# A fitted model's guesses for known or invented materials (not calculations)

Q: What does ML-r²SCAN give for the (114) surface of Ba3I2O7 (I4/mmm)?
A: The surface energy is 0.34 J m⁻².

Task: estimate the ML-r²SCAN+rVV10 with HSE06 band edges result for cubic GaSb(110) deposited on cubic Rb$_{2}$SnCl$_{6}$(111), fit 2.
Answer: hole barrier from GaSb into Rb$_{2}$SnCl$_{6}$ 3.22 eV

Task: estimate the ML-r²SCAN result for Ti$_{3}$Cd/a-ZrO$_{2}$ (remark: a learned potential made the glass; this method failed a lab check).
Answer: EWF 3.73 eV

Q: What does ML-r²SCAN+rVV10 give for a stack of two Zr$_{2}$BiTe$_{2}$ monolayers (remark: this method failed a lab check)?
A: The work of separation W$_{sep}$ is 0.375 J m⁻².

Q: What does ML-r²SCAN give for ZnSe$_{2}$O$_{5}$ (Pbcn)?
A: The hole eff. mass is 1.49 m_0.

Task: estimate the ML-r²SCAN result for the (11$\bar{2}$0) Sc$_{2}$TiSi$_{2}$C$_{9}$ surface (R3m).
Answer: WF 3.98 eV

Task: estimate the ML-r²SCAN result for Ag$_{3}$Pb$_{4}$O$_{3}$F$_{2}$ (Pm$\bar{3}$m).
Answer: E$_{form}$ -0.96 eV per atom

Task: estimate the ML-r²SCAN result for SrRaCdF$_{6}$ (P$\bar{3}$1c) (T/K = 300).
Answer: lattice thermal conductivity κ$_{l}$ in the absence of isotopic disorder 1.45 W/m-K

Task: estimate the ML-r²SCAN+rVV10 result for 1L ZrS$_{2}$ in contact with PtTe.
Answer: unrelaxed work of adhesion 0.29 J m⁻²

Q: What does ML-PBEsol + spin-orbit coupling give for Sr$_{2}$ZnIn$_{2}$ (C2/m)?
A: The electron-phonon resistivity at 300 K is 56 μΩ-cm.

Task: estimate the ML-r²SCAN+rVV10 result for 1L α-In$_{2}$Se$_{3}$ (tetrahedral In down) in contact with Cu(110).
Answer: unrelaxed work of adhesion 0.92 J m⁻²

Task: estimate the ML-r²SCAN result for ScNa2HfZr4 (R-3m).
Answer: estimated E$_{g}$ 0.00 eV